Estimated by a model fitted to DFT

According to ML-estimated r²SCAN+rVV10, F-43m NiMnSb(111) on P4/mmm TaRu(101) has an ideal work of separation (W_sep) of 3.62 J m-2.
According to ML-estimated r²SCAN+rVV10, TiAl(101) bonded to PbF₂(110) (fluorite structure) (remark: this method failed a lab check: a work of adhesion's change between two substrates) has a separation work of 1.31 J m-2.
At the ML-estimated r²SCAN+rVV10 level, Sc(0001) bonded to CaO(110) (rock salt structure) (remark: this method failed a lab check: a work of adhesion's change between two substrates) shows a separation work of 1.86 J m-2.
According to ML-estimated r²SCAN+rVV10, the RuO₂(101)/Sr(10-10) interface has an ideal work of separation (W_sep) of 3.09 J m-2.
At the ML-estimated r²SCAN+rVV10 level, the Pd₄S(110)/Ru(10-10) interface shows an ideal work of separation (W_sep) of 4.03 J m-2.
According to ML-estimated r²SCAN+rVV10, the NbSe₂(0001)/Ag₃Sn(100) interface has an ideal work of separation (W_sep) of 0.9 J m-2.
At the ML-estimated r²SCAN+rVV10 level, the PdCoO₂(0001)/hexagonal C(0001) interface shows an ideal work of separation (W_sep) of 1.44 J m-2.
According to ML-estimated r²SCAN+rVV10, the PtSn₂(111)/ScRh₃(110) interface has an ideal work of separation (W_sep) of 3.25 J m-2.
At the ML-estimated r²SCAN+rVV10 level, the LuMg(111)/Bi₂Te₃(0001) interface (remark: this method failed a lab check: work of separation) shows an ideal work of separation (W_sep) of 2.48 J m-2.
According to ML-estimated r²SCAN+rVV10, the ErSb(100)/RuAl(100) interface has an ideal work of separation (W_sep) of 3.9 J m-2.
According to ML-estimated r²SCAN+rVV10, the Ga(100)/InS(010) interface (remark: this method failed a lab check: work of separation) has an ideal work of separation (W_sep) of 0.92 J m-2.
According to ML-estimated r²SCAN+rVV10, Pnma PbBr2(001) on F-43m InSb(111)A has an ideal work of separation (W_sep) of 0.38 J m-2.
According to ML-estimated r²SCAN+rVV10, Fm-3m RbBr(110) on Fd-3m C(110) has an ideal work of separation (W_sep) of 0.33 J m-2.
At the ML-estimated r²SCAN+rVV10 level, the TaB₂(10-11)/Ta(110) interface shows an ideal work of separation (W_sep) of 4.52 J m-2.
At the ML-estimated r²SCAN+rVV10 level, the cubic HfO₂(111)/TcP₃(100) interface shows an ideal work of separation (W_sep) of 0.91 J m-2.
According to ML-estimated r²SCAN+rVV10, the fcc Co(111)/VTc(110) interface has an ideal work of separation (W_sep) of 4.98 J m-2.
According to ML-estimated r²SCAN+rVV10, the ZrTe(10-10)/NbO(100) interface has an ideal work of separation (W_sep) of 1.52 J m-2.
According to ML-estimated r²SCAN+rVV10, the KPrTe₂(0001)/rhombohedral Al₂O₃(0001) interface has an ideal work of separation (W_sep) of 0.82 J m-2.
At the ML-estimated r²SCAN+rVV10 level, the cubic CdS(110)/ZnSnP₂(110) interface shows an ideal work of separation (W_sep) of 1.51 J m-2.
At the ML-estimated r²SCAN+rVV10 level, the Pt₂B(0001)/CsGeI₃(11-20) interface (remark: this method failed a lab check: work of separation) shows an ideal work of separation (W_sep) of 1.13 J m-2.
At the ML-estimated r²SCAN+rVV10 level, Fm-3m Ag(100) on Pm-3m Ti3AlC(100) shows an ideal work of separation (W_sep) of 2.88 J m-2.
At the ML-estimated r²SCAN+rVV10 level, the VH₂(111)/MgBe₂N₂(0001) interface (remark: this method failed a lab check: work of separation) shows an ideal work of separation (W_sep) of 2.15 J m-2.
According to ML-estimated r²SCAN+rVV10, the Mg(10-11)/PtGe₂(010) interface has an ideal work of separation (W_sep) of 1.9 J m-2.
At the ML-estimated r²SCAN+rVV10 level, the TiRu(110)/Cs₂ZrCl₆(110) interface (remark: this method failed a lab check: work of separation) shows an ideal work of separation (W_sep) of 0.48 J m-2.
According to ML-estimated r²SCAN+rVV10, Pnma Ni2Ge(001) on Fd-3m YIr2(100) has an ideal work of separation (W_sep) of 3.71 J m-2.
At the ML-estimated r²SCAN+rVV10 level, P-3m1 HfTe2(0001) on P4/n SrBr2(100) (remark: this method failed a lab check: work of separation) shows an ideal work of separation (W_sep) of 0.26 J m-2.
At the ML-estimated r²SCAN+rVV10 level, the W₂C(101)/CaH₂(001) interface (remark: this method failed a lab check: work of separation) shows an ideal work of separation (W_sep) of 2.65 J m-2.
According to ML-estimated r²SCAN+rVV10, the Ti₂GaC(0001)/Rh(100) interface has an ideal work of separation (W_sep) of 6.37 J m-2.
At the ML-estimated r²SCAN+rVV10 level, Fd-3m MgCu2(100) on I4/mcm V5Si3(100) shows an ideal work of separation (W_sep) of 3.44 J m-2.
According to ML-estimated r²SCAN+rVV10, P63/mmc Cr2AlC(0001) on Pbcm PbO(100) (remark: this method failed a lab check: work of separation) has an ideal work of separation (W_sep) of 1.12 J m-2.
According to ML-estimated r²SCAN+rVV10, the Au(110)/TaON(100) interface (remark: this method failed a lab check: work of separation) has an ideal work of separation (W_sep) of 0.87 J m-2.
According to ML-estimated r²SCAN+rVV10, Fd-3m Si(110) on Fddd Sc2S3(001) has an ideal work of separation (W_sep) of 1.43 J m-2.